Estimates, from a fitted model

For each compound: ML-estimated characteristic Debye temperature [K]; ML-estimated Young's modulus [gigapascals]
La3Ga8B6 | 440 180
Nb7Mo | 280 99
DyCoIn | 260 110
GdAlP | 330 115
In3Bi | 110 26.6
BaSn0.6Ge0.4S2 | 200 44.8
Pd2Sn | 210 92
LaNi2P0.7Ge1.3 | 330 136
BeAg2SnSe4 | 200 48.8
Fe0.7Co0.3Se [P4/nmm] | 200 50.0
Ta5Co4P4 | 420 332
Ni3Sb2 [R-3m] | 300 134
LuGe2 | 280 121
Nb3Fe | 380 220
CsMnBP2O11 | 320 45.2
Ba2NiP2 | 240 65